Approximate values from a learned model for real and hypothetical materials.

Task: estimate the ML-HSE06 result for Mg on Ac's site in Ac7ScAl7GaAg16Se32 in C2/c (remark: further charges may be stable).
Answer: (0/-) level relative to the valence band maximum 0.13 eV

Task: estimate the ML-HSE06 result for substitutional C on the N site (C_N) in monoclinic TaSr2N3 in C2/c (remark: further charges may be stable).
Answer: (0/-) level relative to the valence band maximum 1.23 eV